# Learned estimates of DFT results for materials that may not exist (not first-principles results)

- (0 0 1)-oriented ScZr3PdNi2Bi2 surface [Amm2, #38]: ML-r2SCAN meta-GGA electron work function 3.56 eV
- NaMnIrO6 [C2, #5]: ML-r2SCAN meta-GGA electron effective mass m* 5.2 m₀
- praseodymium stannate pyrochlore: ML-r2SCAN+rVV10 (remark: 4f levels left out) predicted electronic band gap 3.49 eV
- interface of GaAs with InAlAs (In fraction 0.875), strained to InP (001): ML-HSE06 + spin-orbit coupling (remark: this method failed a lab check) conduction band offset E_c(second layer) − E_c(first layer) -0.21 eV
- Bi2TeS2 [R3m]: ML-r2SCAN meta-GGA electronic dielectric constant 15.1
- SrFeTeO6 [P-31c, #163]: ML-r2SCAN meta-GGA ω_p 0.77 eV
- KSeCN [P21/c]: ML-r2SCAN and r2SCAN+rVV10 ε_s 4.87
- interface of β-AlIn0.25Ga0.75O3 with β-Al0.25In0.25Ga1.5O3, strained to β-In0.25Ga1.75O3 (001): an ML model of a dielectric-dependent hybrid + spin-orbit coupling (remark: this method failed a lab check) valence band offset E_v(first layer) − E_v(second layer) -0.14 eV
- Pb(001)/WSi2(001) interface: ML-r2SCAN+rVV10 (remark: this method failed a lab check) reversible work per unit area to separate the interface into two free surfaces 1.39 J/m²
- In0.5625Ga0.4375As/AlSb on In0.6875Ga0.3125As(001): ML-HSE06 + spin-orbit coupling (remark: this method failed a lab check) valence band offset E_v(first layer) − E_v(second layer) -0.34 eV
- In0.5625Al0.375Ga0.0625As/In0.125Ga0.875As0.875Sb0.125 on InP(001): ML-HSE06 + spin-orbit coupling (remark: this method failed a lab check) conduction band offset E_c(second layer) − E_c(first layer) -0.21 eV
- RbAsS3 [Immm]: ML-r2SCAN+rVV10 predicted electronic band gap 1.51 eV